A machine-learned model estimated all of the following values to approximate the stated functional; they are not calculations or measurements. Some random noise has been added.

Result for an overlayer of sodium(110) on Ru-terminated ruthenium monosilicide (111) (caesium chloride type) with manganese at 1.50 monolayer coverage at the buried interface (remark: not checked against measurements), ML-r2SCAN level, separation energy per unit area (after relaxation, impurity kept on the side that minimizes the energy): 1.6 J/m2.
At the ML-HSE06 level, the Eb for neutral defects (positive if bound) for a Li_i-W_i pair in Ge is 0.98 eV.
If ML-HSE06 is used for a vacancy of Ga next to Ag on Zn's site in InGaZnO4 (P2/m, an ordered alloy), the resulting pairing energy (neutral pair from neutral constituents, positive means attraction) is 1.2 eV.
Within the ML-HSE06 approximation, the binding energy (positive if they attract) (between neutral defects) for the Pd-H pair (Pd_Hf–H_i) in hafnon (HfSiO4) takes the value 5.90 eV.
If ML-r2SCAN is used for interstitial chromium at the interface that silicon(100) forms with scandium monogermanide (CrB type) (remark: an idealized interface), the resulting bulk-to-interface segregation energy is -2.0 eV.
Within the ML-r2SCAN approximation, the dopant segregation energy (positive if the dopant prefers the semiconductor interior to every interface site) for a substitutional boron atom located at the silicon(110)/WNi₄ boundary (remark: an idealized interface) takes the value about -1.2 eV.
This section concerns lithium on germanium(100) with fluorine at an interstitial site at the interface (remark: an idealized interface), whose bulk-to-interface transfer energy (dopant energy at the best interface site minus that in the semiconductor) in ML-r2SCAN is -1.70 eV.
For a vacancy of Hf next to In on Hf's site in HfO2 (Pca21), the pair binding energy (neutral pair from neutral constituents, energy released on pairing) at the ML-HSE06 level of theory is -1.1 eV.
Applied to a Ge-on-Si substitution adjacent to a Bi-on-Si substitution (GeSi–BiSi) in zircon-type hafnium(IV) silicate, ML-HSE06 gives the pairing energy for neutral defects (isolated defects minus complex) as 0.5 eV.
The ML-r2SCAN number for the minimum segregation energy (interface minus semiconductor interior, at the most favourable site) of one hafnium atom in an interstitial position at the interface of silicon(100) with an overlayer of HfSn (remark: an idealized interface) is -3.3 eV.
Entry for B-terminated zirconium diboride (0001) (aluminium diboride type) coated with copper(111), with fluorine at an areal density of 4.9 nm^-2 at the boundary (remark: this method has passed no lab check, and failed one on pairs that react): ML-r²SCAN+rVV10 work of separation after relaxation = 2.1 J/m2.
Q: What is the ML-r2SCAN relaxed separation work for molybdenum(110) on zirconium carbide (110) (rock salt type) with 12.8 atoms/nm² of fluorine where the two meet (remark: not checked against measurements)? A: 2.1 J/m2.
For niobium(110)/Ta-terminated ditantalum boride (001) (CuAl2 type) with 0.44 ML of fluorine between film and substrate (remark: not checked against measurements), ML-r2SCAN gives the relaxed separation work (lower of the values for leaving the impurity on the film or on the substrate) as about 2.03 J/m2.
